crystal & symmetry & theory & K/μ \\
\hline
Ti8Cu3Ag & Cmmm & ML-DFT-r2SCAN & 2.30 \\
I12 O1 Rb4 Ti4 & Cm, monoclinic & ML-r²SCAN+U+rVV10 & 2.04 \\
ZnScGaO4 & Imma & ML-DFT-r2SCAN & 2.28 \\
In9 Mg2 Zr1 & P4/mmm, tetragonal & ML-DFT-r2SCAN & 4.37 \\
Cr1 Ga1 V3 Zr8 & R3m, rhombohedral & ML-DFT-r2SCAN & 2.87 \\
Ta3AsSe3 & P63/m & ML-r²SCAN+rVV10 & 1.69 \\
Al1 Rh7 & Fm$\bar{3}$m, cubic & ML-DFT-r2SCAN & 1.88 \\
Ni2 Sb1 Ti1 & Fm$\bar{3}$m, cubic & ML-DFT-r2SCAN & 4.52 \\
K2Te3Zn2O8(OH)2 & C2/m & ML-r²SCAN+U & 1.91 \\
CaAu3InAl & P4/mmm & ML-DFT-r2SCAN & 3.82 \\
C2 Ga1 Ta5 & Immm, orthorhombic & ML-DFT-r2SCAN & 2.22 \\
Ti1 Zn5 & Cmmm, orthorhombic & ML-DFT-r2SCAN & 1.88 \\
C1 S2 V2 & I4/mmm, tetragonal & ML-DFT-r2SCAN & 1.45 \\
Al1 Fe1 O12 P3 Ti1 & R3c, rhombohedral & ML-r²SCAN+U & 2.33 \\
C$_{10}$H$_{8}$Br$_{2}$CdN$_{2}$ & P$\bar{1}$, triclinic & ML-r²SCAN+rVV10 & 2.57 \\
ordered HfAl$_{1.5}$In$_{1.5}$ & Immm, orthorhombic & ML-DFT-r2SCAN & 1.93 \\